Formula	Symmetry	Case	Method	Remark	Result
Cr3Ga2CoGeB2	Amm2, orthorhombic	-	ML-r2SCAN	-	estimated band gap 0.0 eV
AlHS2Br4O4	Pmn21	(100) surface	ML-r2SCAN	-	ionization energy 6.9 eV
SmMg2Ti	Cmcm, orthorhombic	(0 0 1) facet	ML-r2SCAN	-	surface energy 1.0 J/m²
La2RhIr3Ga4	P-4m2	-	ML-r2SCAN	-	shear modulus 37 GPa
Cu2HfSeS2	C2/m, monoclinic	-	ML-r2SCAN	-	formation energy -1.0 eV per atom
Ag2TiO3 (silver titanate)	Cmcm, orthorhombic	(0 2 1) facet, from the bulk band edges	ML-r2SCAN+U	-	ionization energy 5.8 eV
TaSmP	Pnma, orthorhombic	-	ML-r2SCAN	-	shear modulus 75 GPa
MnInCuPd5	C2, monoclinic	(1 1 0) facet	ML-r2SCAN	-	work function 4.5 eV
MoGa2Bi2	R-3m, rhombohedral	-	ML-r2SCAN+rVV10	-	shear modulus 20 GPa
non-crystalline hafnium lanthanum zirconium oxide (La/(Hf+La+Zr) = 0.38, Zr/(Hf+La+Zr) = 0.07)	-	-	ML-r2SCAN	a learned potential made the glass	static dielectric constant 22
MgZrO3 (magnesium zirconate)	I4/mcm, tetragonal	at 300 K	ML-r2SCAN	-	isotopically pure lattice thermal conductivity 5 W/(m K)
Pmc21 ScAlN2(100) [wurtzite (11-20)] grown on R-3m Ge4As2Te7(0001)	-	-	ML-r2SCAN+rVV10 with HSE06 band edges	-	valence offset (film less substrate) -1.0 eV